These calculated values have been blurred a little, so none is exact.

Approximate r2SCAN+rVV10 with HSE06 band edges predicts the valence band offset ΔE$_v$ (positive if lower in LiTa$_3$O$_8$) for M-LiTa$_3$O$_8$(110) covered by half-Heusler NbFeSb(110) to be 3.90 eV.
In the approximate r2SCAN+rVV10 with HSE06 band edges description of cubic C(100) covered by trigonal CaSb$_2$O$_6$(10$\bar{1}$2), the valence band offset ΔE$_v$ (positive if lower in C) is about -2.3 eV.
If you need the valence band offset ΔE$_v$ (positive if lower in Y$_2$MoO$_6$) for monoclinic Y$_2$MoO$_6$(110) covered by tetragonal CuAlS$_2$(103), approximate r2SCAN+rVV10 with HSE06 band edges gives about 2.29 eV.
Result for Amm2 BaTiO3(100) on Fm-3m LiH(100), approximate r2SCAN+rVV10 with HSE06 band edges level, valence band offset ΔE$_v$ (positive if lower in LiH): about -3.2 eV.
Approximate r2SCAN+rVV10 with HSE06 band edges | Pnma Sb2Se3(100) on P4/nmm LaOF(100) | valence band offset ΔE$_v$ (positive if lower in LaOF) | about 2.1 eV
In approximate r2SCAN+rVV10 with HSE06 band edges, the valence band offset ΔE$_v$ (positive if lower in C) associated with cubic C(110) covered by orthorhombic Sr$_3$GeO(100) is 1.3 eV.
Method: approximate r2SCAN+rVV10 with HSE06 band edges; property: valence band offset ΔE$_v$ (positive if lower in Y$_2$SiO$_5$); structure: monoclinic Y$_2$SiO$_5$(11$\bar{1}$) covered by orthorhombic SiS$_2$(100); value: about 0.47 eV.
Our approximate r2SCAN+rVV10 with HSE06 band edges estimate of the valence band offset ΔE$_v$ (positive if lower in YCuO$_2$) for hexagonal YCuO$_2$(11$\bar{2}$2) covered by tetragonal MgH$_2$(110) is -0.74 eV.
Turning to cubic NaBr(110) covered by trigonal La$_2$O$_3$(0001), the approximate r2SCAN+rVV10 with HSE06 band edges valence band offset ΔE$_v$ (positive if lower in NaBr) amounts to about 0.5 eV.
For orthorhombic SrHfO$_3$(010) covered by monoclinic BiS$_2$(10$\bar{1}$), the valence band offset ΔE$_v$ (positive if lower in SrHfO$_3$) expected from approximate r2SCAN+rVV10 with HSE06 band edges is about 2.12 eV.
For the valence band offset ΔE$_v$ (positive if lower in NaErS$_2$) of rhombohedral NaErS$_2$(10$\bar{1}$4) covered by orthorhombic LiC(101) (remark: 4f levels left out), approximate r2SCAN+rVV10 with HSE06 band edges yields -1.21 eV.
